Estimated by a model fitted to DFT

## monoclinic HfO2 in P21/c, Li on Hf's site next to interstitial H
ML-predicted hybrid DFT (HSE06) results
binding energy E$_b$ for (Li$_\text{Hf}$–H$_\text{i}$)$^{-4}$ formed from Li$_\text{Hf}^{-3}$ + H$_\text{i}^{-1}$ (isolated defects minus complex): -0.28 eV

## 4H-SiC in P63mc, As on C's site next to interstitial O
surrogate hybrid DFT (HSE06) results
remark: shallow levels aren't counted
E(+1/-1) - E$_{VBM}$: 1.96 eV